Estimates for ideal, clean interfaces

{"formula": "cubic ThSe (100)/trigonal Ag₂F (01-11) interface", "xc": "ML-r2SCAN+rVV10", "ideal work of separation (W_sep) [J/m²]": 2.2}
{"formula": "Fm-3m Cu(110) on P63/mcm Nb5N6(10-12)", "xc": "ML-r2SCAN+rVV10", "ideal work of separation (W_sep) [J/m²]": 2.5}
{"formula": "R-3m NaHF2(11-20) on Ia-3 Dy2O3(110)", "xc": "ML-r2SCAN+rVV10", "ideal work of separation (W_sep) [J/m²]": 1.5}
{"formula": "cubic ErMg (110)/cubic Nb₃Sn (110) interface", "xc": "ML-r2SCAN+rVV10", "ideal work of separation (W_sep) [J/m²]": 3.1}